Surrogate-model predictions

{"compound": "monoclinic hafnium oxide", "system": "Ba-P pair (Ba(Hf)–P(Hf))", "method": "ML-estimated HSE", "remark": "shallow levels aren't counted", "(+/-) charge transition level above the VBM [eV]": 1.57}
{"compound": "baddeleyite (zirconia)", "system": "In-Be pair (In(Zr)–Be(i))", "method": "ML-estimated HSE", "association energy ((In(Zr)-Be(i))⁻ from In(Zr)⁻ + Be(i)⁰, positive means attraction) [eV]": 0.26}
{"compound": "wurtzite gallium nitride", "system": "Cl-Mg pair (Cl(N)–Mg(Ga))", "method": "ML-predicted HSE", "association energy ((Cl(N)-Mg(Ga))⁺ from Cl(N)²⁺ + Mg(Ga)⁻, positive means attraction) [eV]": 1.37}
{"compound": "θ-Al2O3", "space_group": "C2/m", "system": "Cl on O's site next to interstitial H", "method": "surrogate HSE", "association energy ((Cl(O)-H(i))⁰ from Cl(O)⁺ + H(i)⁻, positive means attraction) [eV]": 0.99}
{"compound": "SiC", "space_group": "P63mc", "system": "Zr migration by the vacancy mechanism, 4H, on Si's site, paired with a vacancy of Si, charge +2", "method": "ML-predicted r²SCAN", "migration barrier [eV]": 5.45}
{"compound": "wurtzite BeO", "space_group": "P63mc", "system": "Cl on O's site next to Nb on Be's site", "method": "ML-estimated HSE", "remark": "shallow levels aren't counted", "(3+/2+) charge transition level above the VBM [eV]": 2.87}
{"compound": "zircon (ZrSiO4)", "system": "As-Sc pair (As(Si)–Sc(Zr))", "method": "ML-estimated HSE", "remark": "shallow levels aren't counted", "(0/2-) charge transition level above the VBM [eV]": 4.87}
{"compound": "zincblende gallium arsenide", "space_group": "F-43m, cubic", "system": "Se-vacancy pair (Se(As)–V(Ga))", "method": "surrogate HSE", "remark": "shallow levels aren't counted", "(-/2-) charge transition level below the CBM [eV]": 0.9}
{"compound": "HfZrO4 (HZO)", "space_group": "Pc, monoclinic", "system": "B-Sr pair (B(Hf)–Sr(Hf)), ordered alloy phase", "method": "ML-estimated HSE", "remark": "shallow levels aren't counted", "(0/-) charge transition level below the CBM [eV]": 4.55}
{"compound": "quartz (silica)", "space_group": "P3221, trigonal", "system": "Cr-Na pair (Cr(i)–Na(i))", "method": "ML-estimated HSE", "remark": "shallow levels aren't counted", "(2+/+) charge transition level above the VBM [eV]": 3.46}
{"compound": "rutile tin dioxide", "system": "C-W pair (C(O)–W(Sn))", "method": "estimated HSE", "association energy (EF at the VBM, positive means attraction) [eV]": -3.27}
{"compound": "beta-gallium oxide", "system": "La-vacancy pair (La(Ga)–V(Ga))", "method": "ML-estimated HSE", "association energy ((La(Ga)-V(Ga))²⁻ from La(Ga)⁰ + V(Ga)²⁻, positive means attraction) [eV]": 0.81}
{"compound": "CuAu-type GaInAs2", "system": "Li-Zn pair (Li(Ga)–Zn(Ga)), ordered alloy phase", "method": "ML-estimated HSE", "association energy (EF at the CBM, positive means attraction) [eV]": -0.61}
{"compound": "rutile GeO2", "space_group": "P42/mnm", "system": "Ca on Ge's site next to a vacancy of O", "method": "estimated HSE", "association energy ((Ca(Ge)-V(O))²⁺ from Ca(Ge)⁰ + V(O)²⁺, positive means attraction) [eV]": 1.34}
{"compound": "Ge (germanium)", "space_group": "Fd-3m, cubic", "system": "Ge-vacancy-assisted migration of Ge-site Cd, diamond-cubic, 2- charge state", "method": "surrogate HSE", "migration barrier [eV]": 1.33}
{"compound": "wurtzite aluminum nitride", "system": "B-N pair (B(Al)–N(Al))", "method": "surrogate HSE", "remark": "shallow levels aren't counted", "(3-/4-) charge transition level above the VBM [eV]": 5.25}
{"compound": "YOF (yttrium oxyfluoride)", "space_group": "R-3m, rhombohedral", "system": "Ta(i) migration, rhombohedral, 3+ charge state", "method": "ML-r²SCAN", "migration barrier [eV]": 2.12}
{"compound": "bixbyite indium oxide", "system": "Na-Na pair (Na(In)–Na(i))", "method": "ML-HSE", "association energy ((Na(In)-Na(i))⁺ from Na(In)⁰ + Na(i)⁺, positive means attraction) [eV]": 0.57}
{"compound": "zinc-blende SiGe", "space_group": "F-43m", "system": "C on Si's site next to Cu on Si's site, an ordered alloy", "method": "ML-predicted HSE", "association energy ((C(Si)-Cu(Si))⁰ from C(Si)⁰ + Cu(Si)⁰, positive means attraction) [eV]": 0.17}
{"compound": "rocksalt magnesium oxide", "system": "C-Cl pair (C(O)–Cl(O))", "method": "ML-estimated HSE", "remark": "shallow levels aren't counted", "(5+/4+) charge transition level above the VBM [eV]": 1.24}